- trigonal KMg<sub>2</sub>ScS<sub>4</sub> (P-3m1): ML-G0W0 with spin-orbit coupling estimated energy band gap 3.9 eV
- hexagonal Ca<sub>2</sub>Te<sub>12</sub>Mo<sub>3</sub>Ru<sub>9</sub> (P-6): ML-DFT-HSE06 estimated energy band gap 0.0 eV
- monoclinic NpAlZrO<sub>5</sub> (C2/c): ML-DD-RSH-CAM with spin-orbit coupling estimated energy band gap 4.0 eV
- rhombohedral K<sub>2</sub>TaNbO<sub>6</sub> (R3): an ML model of an optimally tuned hybrid with spin-orbit coupling estimated energy band gap 5.3 eV
- orthorhombic MgHg<sub>2</sub>O<sub>3</sub> (Imm2): ML-DFT-HSE06 estimated energy band gap 0.6 eV
- rhombohedral BaSrPCl (R3m): ML-DFT-HSE06 estimated energy band gap 2.0 eV
- cubic TiNiPtGa (F-43m): ML-DFT-HSE06 estimated energy band gap 0.0 eV
- monoclinic BaMg<sub>2</sub>S<sub>3</sub> (C2/m): ML-DFT-HSE06 estimated energy band gap 2.9 eV